{"compound": "NiB4Ru3Rh2", "space_group": "P4/mmm, tetragonal", "method": "ML-r²SCAN", "unscreened plasma energy of free electrons [eV]": 4.79}
{"compound": "Bi3Al3Pa2Mg42As4", "space_group": "P-6m2, hexagonal", "method": "ML-r²SCAN", "unscreened plasma energy of free electrons [eV]": 2.79}
{"compound": "Ga2Ca", "space_group": "P6_3/mmc, hexagonal", "method": "ML-r²SCAN", "unscreened plasma energy of free electrons [eV]": 2.05}
{"compound": "Ag3In8Ga", "space_group": "I4/mmm", "method": "ML-r²SCAN", "unscreened plasma energy of free electrons [eV]": 6.74}
{"compound": "AlZnNi2Zr", "space_group": "P3m1, trigonal", "method": "ML-r²SCAN", "unscreened plasma energy of free electrons [eV]": 4.37}
{"compound": "V7HfTeS8O", "space_group": "P2/m, monoclinic", "method": "ML-r²SCAN", "unscreened plasma energy of free electrons [eV]": 1.24}
{"compound": "IrMnLaGe2", "space_group": "P6_3mc, hexagonal", "method": "ML-r²SCAN", "unscreened plasma energy of free electrons [eV]": 2.35}
{"compound": "CoSc3La3S8", "space_group": "R-3m, rhombohedral", "method": "ML-r²SCAN", "unscreened plasma energy of free electrons [eV]": 2.23}
{"compound": "Ir9Al2NbMn3", "space_group": "Cmmm, orthorhombic", "method": "ML-r²SCAN", "unscreened plasma energy of free electrons [eV]": 3.16}
{"compound": "SnYNi10", "space_group": "Pmmm", "method": "ML-r²SCAN", "unscreened plasma energy of free electrons [eV]": 3.80}
{"compound": "Sc3Rh2Si3", "space_group": "Cmcm", "method": "ML-r²SCAN", "unscreened plasma energy of free electrons [eV]": 2.63}
{"compound": "Ga4NiCoFe2", "space_group": "Amm2, orthorhombic", "method": "ML-r²SCAN", "unscreened plasma energy of free electrons [eV]": 3.64}
{"compound": "Mn4Ag3RaO12", "space_group": "Im-3, cubic", "method": "ML-r²SCAN+U", "unscreened plasma energy of free electrons [eV]": 2.44}
{"compound": "Pt4SrB4", "space_group": "P4_2/n, tetragonal", "method": "ML-r²SCAN", "unscreened plasma energy of free electrons [eV]": 3.57}
{"compound": "Y2InBa3O9", "space_group": "P-3m1, trigonal", "method": "ML-r²SCAN", "unscreened plasma energy of free electrons [eV]": 1.28}
{"compound": "Sr2RhAg2", "space_group": "C2/m", "method": "ML-r²SCAN", "unscreened plasma energy of free electrons [eV]": 3.08}
{"compound": "Zn23Tm6", "space_group": "Fm-3m, cubic", "method": "ML-r²SCAN", "unscreened plasma energy of free electrons [eV]": 3.35}
{"compound": "Zn5Au5Mg2", "space_group": "C2/m, monoclinic", "method": "ML-r²SCAN", "unscreened plasma energy of free electrons [eV]": 7.12}
{"compound": "IrAgYBa", "space_group": "F-43m, cubic", "method": "ML-r²SCAN", "unscreened plasma energy of free electrons [eV]": 4.45}
{"compound": "SnS", "space_group": "P6_3/mmc, hexagonal", "method": "ML-r²SCAN", "unscreened plasma energy of free electrons [eV]": 1.88}
{"compound": "Mg3Zn4Sr2", "space_group": "C2/m, monoclinic", "method": "ML-r²SCAN", "unscreened plasma energy of free electrons [eV]": 4.37}
{"compound": "Ga4Ni3", "space_group": "Ia-3d, cubic", "method": "ML-r²SCAN", "unscreened plasma energy of free electrons [eV]": 3.95}
{"compound": "Ga2AgLa6", "space_group": "Immm, orthorhombic", "method": "ML-r²SCAN", "unscreened plasma energy of free electrons [eV]": 1.60}
{"compound": "Ba8SiAg4Ge3Rh4", "space_group": "P4mm", "method": "ML-r²SCAN", "unscreened plasma energy of free electrons [eV]": 1.93}
{"compound": "Ag6ScTe8", "space_group": "P-1, triclinic", "method": "ML-r²SCAN", "unscreened plasma energy of free electrons [eV]": 2.42}
{"compound": "Rh2Co4V4Sc3Y2", "space_group": "P4/mbm, tetragonal", "method": "ML-r²SCAN", "unscreened plasma energy of free electrons [eV]": 2.18}
{"compound": "ZnAgBa2", "space_group": "R3m, rhombohedral", "method": "ML-r²SCAN+rVV10", "unscreened plasma energy of free electrons [eV]": 3.22}
{"compound": "GaSn5", "space_group": "Cmmm, orthorhombic", "method": "ML-r²SCAN", "unscreened plasma energy of free electrons [eV]": 9.72}
{"compound": "YMgRhPd", "space_group": "F-43m", "method": "ML-r²SCAN", "unscreened plasma energy of free electrons [eV]": 4.86}
{"compound": "Pt4SnInZn6", "space_group": "P6/mmm, hexagonal", "method": "ML-r²SCAN", "unscreened plasma energy of free electrons [eV]": 5.72}
{"compound": "VSb3P2Pt6Se9", "space_group": "P321, trigonal", "method": "ML-r²SCAN", "unscreened plasma energy of free electrons [eV]": 1.43}
{"compound": "TcSmAs2", "space_group": "Pnma, orthorhombic", "method": "ML-r²SCAN", "unscreened plasma energy of free electrons [eV]": 1.79}